{"formula": "interface of Cd0.0625Mg0.9375S with In0.5625Al0.4375P, coherently strained to (001)-oriented InP", "xc": "ML-HSE06 with spin–orbit coupling", "estimated E_g(first layer) [eV]": 3.77}
{"formula": "tetragonal AgBiCu2F8", "sg": "I422", "xc": "ML-r2SCAN and HSE06", "IR intensity summed over all modes [km/mol]": 3162}
{"formula": "tetragonal La2PTe", "sg": "P41212", "xc": "ML-r2SCAN+rVV10", "E_coh [eV per atom]": 5.48}
{"formula": "triclinic Rb6Ba5SrCu12Te13S2", "sg": "P-1", "xc": "ML-r2SCAN+rVV10", "slope of E_g versus pressure [meV/GPa]": -2}
{"formula": "Y7Ru2Te2", "sg": "Imm2", "xc": "ML-r2SCAN", "reflectance at 633 nm [%]": 45.8}
{"formula": "Ti4GaC2As", "sg": "P-6m2", "xc": "ML-r2SCAN", "lowest plasmon energy ħω_pl [eV]": 18.3}
{"formula": "Y2NiIr2", "sg": "I4/mmm", "xc": "ML-r2SCAN", "absorption cross section per particle volume (C_abs/V) for a small sphere immersed in water, 400 to 700 nm [μm²/μm³]": 13.8}
{"formula": "trirutile-type LiNbMoO6", "xc": "ML-r2SCAN", "optical birefringence": 0.240}